Values estimated by a neural network for known or invented materials (not first-principles results).

Crystal  Space group  Functional  States at the Fermi level [per eV per atom]
Cu4ScSb2  R-3m  ML-r²SCAN  0.29
Rh2Pt3Pd2Ti10N3  P3m1  ML-r²SCAN  0.65
Li6Ga9Si15Sn7Pd  P6/mmm  ML-r²SCAN  0.14
Au5PdNb10Zr  Amm2  ML-r²SCAN  0.9
La2Ga3Al  Fmmm  ML-r²SCAN  0.49
YIn2TiTe4  P2/m  ML-r2SCAN+rVV10  0.26
In3Ti2Hf9Sr3  R3m  ML-r²SCAN  0.8
Pt3Ce2Si5  Ibam  ML-r²SCAN  0.39
La12CrCuPd2Au4  P4/mmm  ML-r²SCAN  1.0
Mn3MgBaGe  C2221  ML-r²SCAN  0.49
MoAl3Ir2Ba2  Cm  ML-r²SCAN  0.58
Sr3Zr2In3GaSi4Ni4  P-4m2  ML-r²SCAN  0.45
BiSnPd6  P4/mmm  ML-r2SCAN+rVV10  0.41
IrCu3Hf4  P-3m1  ML-r²SCAN  0.71
Mg8Ge2Sb6Ir3Pt  Pmm2  ML-r²SCAN  0.29
Pd6ZrSc5  Immm  ML-r²SCAN  0.7